Surrogate-model predictions for real and hypothetical materials (not calculations).

When La2CoO4 [P42/ncm] is calculated with ML-r2SCAN meta-GGA, the n is 2.24.
When K6Y2As2PbO11 [P-1, No. 2] is calculated with ML-HSE06 hybrid DFT, the n is 1.77.
When MnNbO4 [Cmmm, No. 65] is calculated with ML-HSE06 hybrid DFT, the n is 2.32.
We ran ML-r2SCAN meta-GGA on DyYF6 [P321] and found that its n is 1.582.
We ran ML-r2SCAN meta-GGA on KNiH3 [Pm-3m, No. 221] and found that its n is 2.60.
We ran ML-r2SCAN+rVV10 and HSE06 on SbScSe3 [R-3, No. 148] and found that its n is 3.34.
When Mn3Cr2FeF20 [Cm] is calculated with ML-r2SCAN+U and HSE06, the n is 1.648.
We ran ML-r2SCAN meta-GGA on AgBiW2S8 [I-4, No. 82] and found that its n is 3.10.
When ScOI [P4/nmm, No. 129] is calculated with ML-r2SCAN and r2SCAN+rVV10, the n is 2.23.
We ran ML-r2SCAN+U and HSE06 on Pb2MnWO6 [Fm-3m, No. 225] and found that its n is 2.44.
We ran ML-r2SCAN meta-GGA on C6H8O4Zn [P2/c] and found that its n is 1.577.
When MgHgCd2Se4 [I-42m] is calculated with ML-HSE06 hybrid DFT, the n is 2.46.
We ran ML-HSEsol, of the electrons alone, at long wavelengths on Ag2Co3Ga2S2Cl6 [P-1, No. 2] and found that its n is 2.07.
When CoTeO4 [Cmcm, No. 63] is calculated with ML-r2SCAN+U and HSE06, the n is 1.96.
We ran ML-r2SCAN, of the electrons alone, at long wavelengths on MgHfN2 [I41/amd, No. 141] and found that its n is 2.72.
When Li4Nd3Ti14Ag3O36 [Pnma, No. 62] is calculated with ML-HSE06 hybrid DFT, the n is 2.16.
We ran ML-r2SCAN meta-GGA on BaPd2Se3 [P41212, No. 92] and found that its n is 3.14.
When Sr4As2Te [Fd-3m] is calculated with ML-HSEsol, of the electrons alone, at long wavelengths, the n is 2.19.
When LiIn2Al3S8 [Imm2, No. 44] is calculated with ML-r2SCANh, of the electrons alone, at long wavelengths, the n is 2.33.
When LiCdBe2(BO3)2F [P-31c, No. 163] is calculated with ML-r2SCAN meta-GGA, the n is 1.70.
We ran ML-HSE06 hybrid DFT on MgMn(SeO3)2 [P21/c] and found that its n is 1.80.
We ran ML-r2SCAN meta-GGA on Li2Ge2Se5 [C2/c, No. 15] and found that its n is 2.47.
When SrPa2Ga2O8 [Pbam, No. 55] is calculated with ML-PBEsol+U, on the structure from r2SCAN+rVV10, of the electrons alone, at long wavelengths, the n is 2.32.
When Cd2TiO4 [Pbam, No. 55] is calculated with ML-r2SCAN0, of the electrons alone, at long wavelengths, the n is 2.16.